The (100) surface of Ga2Cu3Si2IrPt in P-4m2 was studied in ML-r²SCAN, where its surface energy equals 1.30 J/m2. MgV2O6 in R-3 was studied in ML-HSE, where its predicted band gap equals 4.00 eV. a-(SiO$_{2}$)$_{0.628}$(La$_{2}$O$_{3}$)$_{0.282}$(TiO$_{2}$)$_{0.09}$ was studied in ML-HSE (remark: a learned potential made the glass), where its predicted gap with tail states equals 5.13 eV. Within ML-r2SCAN with HSE06 band edges, a vacancy on the phosphorus sublattice (VP) in KNa$_{2}$POS$_{3}$ in Cm, No. 8 (remark: further charges may be stable) is found to have a transition level above valence band (0/-1) of 2.43 eV. Ba migration by the vacancy mechanism in BaLaInB10O19 in P-1 (charge: 2, path: the easiest) was studied in ML-r2SCAN on a learned potential's paths, where its migration barrier equals 2.28 eV. Ac$_{2}$SnI$_{2}$ in R$\bar{3}$m, No. 166 was studied in ML-HSE, where its electronic permittivity equals 9.1. Within ML-r2SCAN+D4, a (11$\bar{2}$0) slab of CuCr$_{5}$S$_{8}$ in R3m, No. 160 is found to have a surface energy of 0.96 J/m2. RbSmTe$_{2}$ in R$\bar{3}$m, No. 166 was studied in ML-r2SCAN+rVV10, where its mean electron effective mass equals 0.48 m_e. Zr on Sc's site in Sr2BiScO6 in P21/c (in the growth that favours it most) was studied in ML-r2SCAN with HSE06 band edges (remark: further charges may be stable), where its formation energy with Fermi level in mid gap equals -0.35 eV. Within ML-r²SCAN, Pt$_{13}$Te$_{15}$ in I4$_{1}$/a, No. 88 is found to have a phonon-limited resistivity at 300 K of 45.5 μΩ cm. LiPO3 in R-3 was studied in ML-r²SCAN, where its static dielectric constant equals 7.6. Within ML-r²SCAN, Sr$_{2}$RhZn$_{3}$ in Pmm2, No. 25 (remark: without LO-TO splitting) is found to have a highest zone-center phonon frequency of 197 cm-1. La$_{4}$Mg$_{4}$B$_{2}$S$_{13}$ in P$\bar{1}$, No. 2 was studied in ML-r2SCAN+rVV10, where its predicted band gap equals 2.28 eV. Within ML-r2SCAN with hybrid band edges, the amorphous Hf$_{0.2}$Si$_{0.8}$O$_{2}$/single-layer WSe$_{2}$ heterojunction (remark: a learned potential made the glass; this method failed a lab check) is found to have an electron barrier of 2.14 eV. Within ML-r²SCAN, the (011) lanthanum chromite surface in P21/c is found to have a surface energy of 1.49 J/m2. GaP/GaAs on GaAs(001) was studied in ML-HSE06 with spin–orbit coupling (remark: this method failed a lab check), where its hole barrier from the first layer into the second equals -0.28 eV.